Machine-learning estimates (not first-principles results).

[ML-r2SCAN+rVV10] BiInF6 (space group R-3, rhombohedral), (0001) slab: ionization energy = 8.25 eV
[ML-r2SCAN+rVV10] Rb3KPt2BiSb3 (space group Pmn21, orthorhombic), (0 1 0) slab: ionization energy = 2.13 eV
[ML-r2SCAN+U+rVV10] KSrBiWO6 (space group P42/nnm), (100) surface: ionization energy = 5.49 eV
[ML-r2SCAN meta-GGA] Cs2Bi2As2MoO12 (space group Cc, monoclinic), (0 1 0) slab: ionization energy = 6.08 eV
[ML-r2SCAN meta-GGA] TlLuCl6 (space group R-3, rhombohedral), (12-32) slab: ionization energy = 8.12 eV
[ML-r2SCAN meta-GGA] CsK3Mg2Sn2 (space group Pm, monoclinic), (1 2 -1) slab: ionization energy = 2.18 eV
[ML-r2SCAN meta-GGA] LiMn3RuO8 (space group P-1, triclinic), (0 0 1) slab: ionization energy = 4.95 eV
[ML-r2SCAN meta-GGA] Cu4WO5 (space group Pma2), (110) surface: ionization energy = 5.07 eV
[ML-r2SCAN meta-GGA] ordered Mg0.5Zn0.5Se (space group P-4m2, tetragonal), (1 1 3) slab: ionization energy = 6.18 eV
[ML-r2SCAN meta-GGA] Mn5ZrTi4O15 (space group Cmm2, orthorhombic), (1 5 0) slab: ionization energy = 4.87 eV
[ML-r2SCAN meta-GGA] Sr3Sn2Te6 (space group R-3c, rhombohedral), (01-12) slab: ionization energy = 4.72 eV
[ML-r2SCAN+rVV10] LiTeF5 (space group Pnma, orthorhombic), (0 1 1) slab: ionization energy = 8.24 eV
[ML-r2SCAN meta-GGA] Be2SiSe2Br4 (space group Ibam, orthorhombic), (1 0 0) slab: ionization energy = 6.35 eV
[ML-r2SCAN+U+rVV10] MnReO4 (space group Pnma, orthorhombic), (2 0 1) slab: ionization energy = 5.72 eV
[ML-r2SCAN+rVV10] In3PS3 (space group P21/m, monoclinic), (0 0 1) slab: ionization energy = 6.12 eV
[ML-r2SCAN+U] Ti2Sn3O10 (space group Cmmm, orthorhombic), (0 1 0) slab: ionization energy = 7.70 eV
[ML-r2SCAN meta-GGA] SbPtAl4Se8 (space group P-42m, tetragonal), (0 0 1) slab: ionization energy = 5.19 eV
[ML-r2SCAN+U] Mn2Cu2Ni4SnO12 (space group Cmmm, orthorhombic), (1 1 1) slab: ionization energy = 5.57 eV
[ML-r2SCAN meta-GGA] AlAs (space group C2/m, monoclinic), (1 0 0) slab: ionization energy = 5.57 eV
[ML-r2SCAN meta-GGA] CsCoNpS3 (space group Cmcm, orthorhombic), (1 1 2) slab: ionization energy = 3.68 eV
[ML-r2SCAN+rVV10] PbZrS3 (space group R-3), (0001) surface: ionization energy = 5.01 eV
[ML-r2SCAN meta-GGA] chalcopyrite CdSiSb2, (1 1 0) slab: ionization energy = 4.90 eV
[ML-r2SCAN+U+rVV10] LiFeAs2O7 (space group C2), (001) surface: ionization energy = 7.49 eV
[ML-r2SCAN meta-GGA] Ag23Au(PO4)8 (space group I-4, tetragonal), (1 0 3) slab: ionization energy = 5.55 eV